Calculated results with some random noise added

Calculations on the Hf_Al-Sr_La pair in rhombohedral perovskite LaAlO3 with approximate HSE06 yield a thermodynamic +2/+1 level above the valence band of 0.22 eV.